Rough figures, taken from calculations and perturbed at random

theta-Al2O3 (C2/m), N on O's site
functional: approximate HSE06
(+2/+1) level measured from the valence band maximum: 0.89 eV

monoclinic HfO2, nearest-neighbor pair of an extra, interstitial Cu atom and La at a Hf site
functional: approximate HSE06
ε(0/-2) referenced to the valence band edge: 5.15 eV

HfZrO4 (Pc), nearest-neighbour pair of C at a site normally held by O and the La_Zr substitutional defect, an ordered alloy
functional: approximate HSE06
energy of the 0/-1 transition above the valence band top: 2.6 eV

alpha-quartz SiO2 (P3221), aluminum atom occupying a silicon site next to an aluminum atom occupying a silicon site
functional: approximate HSE06
transition level above valence band (0/-1): 1.16 eV